# Surrogate-model predictions for materials that may not exist

Within ML-r2SCAN+rVV10, P21/c La2Si2O7(001) on I-42d CuGaS2(101) is found to have a closest atomic contact across the interface of 1.89 Å.
the cubic HoTe(100)/orthorhombic NiGe(001) interface was studied in ML-r2SCAN+rVV10, where its closest atomic contact across the interface equals 2.69 Å.
the rock-salt MgO(100)/orthorhombic SiSe2(010) interface was studied in ML-r2SCAN+rVV10, where its closest atomic contact across the interface equals 3.08 Å.
the CsCl-type NdCd(100)/cubic Cs2TeCl6(111) interface was studied in ML-r2SCAN+rVV10, where its closest atomic contact across the interface equals 2.75 Å.
the tetragonal VNi3(001)/tetragonal Ga2AsP(001) [zincblende (100)] interface was studied in ML-r2SCAN+rVV10, where its closest atomic contact across the interface equals 2.25 Å.
the tetragonal CuAu(101)/orthorhombic Ta5B6(010) interface was studied in ML-r2SCAN+rVV10, where its closest atomic contact across the interface equals 2.03 Å.
Within ML-r2SCAN+rVV10, P42/mnm ZnSb2O6(100) on I4/mmm Ca4As2O(001) is found to have a closest atomic contact across the interface of 2.13 Å.
Within ML-r2SCAN+rVV10, the orthorhombic KAuO2(010)/hexagonal CuAlO2(10-10) interface, coincidence cell 2 is found to have a closest atomic contact across the interface of 2.86 Å.
Within ML-r2SCAN+rVV10, the cubic GeTe(111)/β-W(100) interface is found to have a closest atomic contact across the interface of 2.61 Å.
Within ML-r2SCAN+rVV10, the body-centered tetragonal In(101)/orthorhombic Nb2C(100) interface is found to have a closest atomic contact across the interface of 2.49 Å.
Pa-3 MgTe2(100) on Fm-3m Ag(100), fit 4 was studied in ML-r2SCAN+rVV10, where its closest atomic contact across the interface equals 2.70 Å.
the tetragonal Cr5B3(112)/L12 NbRh3(111) interface was studied in ML-r2SCAN+rVV10, where its closest atomic contact across the interface equals 2.14 Å.
Within ML-r2SCAN+rVV10, the cubic YMg(111)/SnSe(010) [Cmcm] interface is found to have a closest atomic contact across the interface of 2.68 Å.
Within ML-r2SCAN+rVV10, the hexagonal YCu5(10-10)/cubic Nb3Pt(110) interface is found to have a closest atomic contact across the interface of 2.45 Å.
Within ML-r2SCAN+rVV10, the orthorhombic ScGe2(010)/rock-salt MgO(100) interface is found to have a closest atomic contact across the interface of 2.28 Å.
the tetragonal NbPd3(001)/tetragonal Rb2HgO2(001) interface was studied in ML-r2SCAN+rVV10, where its closest atomic contact across the interface equals 2.07 Å.
the monoclinic Nb2Se(001)/tetragonal HfH2(101) interface was studied in ML-r2SCAN+rVV10, where its closest atomic contact across the interface equals 2.11 Å.
the TaN(10-11) [P-62m]/hexagonal GaN(10-10) interface was studied in ML-r2SCAN+rVV10, where its closest atomic contact across the interface equals 1.94 Å.
the monoclinic ZnSiO3(100)/tetragonal SrHBr(001) interface was studied in ML-r2SCAN+rVV10, where its closest atomic contact across the interface equals 2.46 Å.
Within ML-r2SCAN+rVV10, the tetragonal Nb5Se4(110)/antiperovskite Ti3AlN(100) interface is found to have a closest atomic contact across the interface of 2.40 Å.
Within ML-r2SCAN+rVV10, the orthorhombic BaZnOS(010)/monoclinic HfSe3(001) interface is found to have a closest atomic contact across the interface of 3.43 Å.
the rhombohedral Ba3As2O8(01-12)/ZrSi2-type HfGe2(010) interface was studied in ML-r2SCAN+rVV10, where its closest atomic contact across the interface equals 2.07 Å.
Within ML-r2SCAN+rVV10, the rhombohedral TiNb3O6(11-20)/cubic GaAs(100) interface, coincidence cell 4 is found to have a closest atomic contact across the interface of 1.89 Å.
Within ML-r2SCAN+rVV10, the orthorhombic BaZnF4(010)/cubic GaAs(110) interface is found to have a closest atomic contact across the interface of 2.09 Å.
Within ML-r2SCAN+rVV10, the orthorhombic Sr2Ge(001)/rock-salt NdTe(100) interface is found to have a closest atomic contact across the interface of 3.02 Å.
the orthorhombic Cu2SnTe3(010)/cubic Ag2O(110) interface was studied in ML-r2SCAN+rVV10, where its closest atomic contact across the interface equals 1.93 Å.
Within ML-r2SCAN+rVV10, the bcc Mo(110)/wolframite InNbO4(110) interface is found to have a closest atomic contact across the interface of 2.06 Å.
Cmc21 MoP2(010) on P-3m1 BaMg2P2(0001) was studied in ML-r2SCAN+rVV10, where its closest atomic contact across the interface equals 2.34 Å.
the cubic InSb(110)/cubic PbTiO3(100) interface was studied in ML-r2SCAN+rVV10, where its closest atomic contact across the interface equals 2.23 Å.
the L12 ThRh3(100)/orthorhombic YF3(010) interface was studied in ML-r2SCAN+rVV10, where its closest atomic contact across the interface equals 2.37 Å.
the hexagonal Cd(0001)/orthorhombic Sr2Ge(001) interface was studied in ML-r2SCAN+rVV10, where its closest atomic contact across the interface equals 2.82 Å.
Within ML-r2SCAN+rVV10, the trigonal Ge2Sb2Te5(0001)/cubic BaSnO3(110) interface is found to have a closest atomic contact across the interface of 2.76 Å.